We used a machine-learned model to estimate what the named method would give for every value below; these are not calculations or measurements. Some random noise has been added.

The entry for Au(001) on X2 oxyorthosilicate-type Y2SiO5(-111) with B at a coverage of 0.64 ML where the two meet (remark: this method failed a lab check: a work of adhesion's change between two substrates) records the surrogate r2SCAN+rVV10 work of separation (relaxed, with the impurity staying on whichever surface gives the lower energy) as about 1.9 J/m².
Q: What is the surrogate r2SCAN work of separation after relaxation for Ni(001) on rutile-type RuO2(110) with 3.8e14 Si atoms per square centimetre where the two meet (remark: not checked against measurements)? A: 2.0 J/m2.
As for Bi on the Ge sublattice and a single Hf interstitial side by side in germanium, the binding energy (drop in energy from two distant neutral defects to one neutral pair) with surrogate HSE06 comes out at 0.0 eV.
Next is C54-type TiSi2(001) coated with Sn(100), with a sheet density of 5.1e14 C atoms per cm² at the boundary (remark: this method has passed no lab check, and failed one on pairs that react), where surrogate r2SCAN+rVV10 puts the relaxed separation work at about 1.37 J/m2.
For a film of Sn(100) on tugarinovite-type MoO2(100) with 7.3 atoms/nm² of S at the interface (remark: not checked against measurements), the relaxed work of adhesion at the surrogate r2SCAN level of theory is 0.8 J/m².
At the surrogate r2SCAN level, the dopant segregation energy (positive if the dopant prefers the semiconductor interior to every interface site) for an interstitial S atom at the plane of contact between Sr5Si3 (relaxed from COD 8101453) and SiGe(001) (remark: an idealized interface) is about -5.6 eV.
We report the surrogate r2SCAN minimum segregation energy (interface minus semiconductor interior, at the most favourable site) for interstitial vanadium at an interface site in the amorphous Sc0.8Y0.2O1.5/Si(001) stack (remark: an idealized interface; a learned potential made the glass) as about 0.2 eV.
The surrogate r2SCAN result for the energy of segregation (dopant at the optimal interface site minus dopant in the semiconductor) of one Mo atom in an interstitial position sitting between the AuSn film and the Si(001) surface (remark: an idealized interface) is about -2.0 eV.
When the Tl(0001)/ruthenium diboride-type OsB2(110) stack with S at 0.92 monolayer coverage between the layers (remark: this method has passed no lab check, and failed one on pairs that react) is treated with surrogate r2SCAN+rVV10, the relaxed work of separation (cost per unit area of detaching the film, with the impurity on the more favourable face) is about 0.8 J/m2.
For one Au atom in an interstitial position in the first coordination shell of one P atom in place of a host O atom in crystalline InGaZnO4, with Ga and Zn ordered in rows (remark: all defects neutral), the defect-pair binding energy at the surrogate HSE06 level of theory is about 0.55 eV.
At the surrogate HSE06 level, the association energy (energy released on pairing, with all species neutral) for a single Y vacancy in the first coordination shell of Ta substituting for Y in Y2O3 (Ia-3) is 6.12 eV.
Modelling a defect pair in SiGe, ordered as zinc blende (the real alloy is random) with the Zr_Si substitutional defect next to the La-on-Si substitution with surrogate HSE06, one finds that the neutral complex binding energy is 1.6 eV.
In this work, the relaxed adhesion energy (work per area to split the interface, minimized over which surface keeps the impurity) for the Cu(001)/4H-type SiC(11-20) boundary decorated with C at 0.56 monolayer coverage (remark: not checked against measurements) at the surrogate r2SCAN level is 1.33 J/m².
The short answer is that the surrogate HSE06 pairwise binding energy for Mn occupying one Ga site with a single P atom replacing Ga as its nearest neighbour in wurtzite GaN (remark: all defects neutral) is 0.5 eV.
With surrogate r2SCAN, the bulk-to-interface segregation energy for an interface between YGe and Si(001) containing a single Se atom replacing Si (remark: an idealized interface) is -2.62 eV.
Going by surrogate HSE06, the neutral binding energy (referenced to the two isolated neutral defects, positive if pairing is favoured) for SiGe, ordered as zinc blende (the real alloy is random) with P occupying one Si site sitting right next to an extra W atom between lattice sites should be about 0.25 eV.
This section concerns interstitial Ag as a nearest neighbour of La substituting for Ge in SiGe, whose complex binding energy (sum of the two neutral formation energies minus that of the neutral pair) in surrogate HSE06 is 2.92 eV.
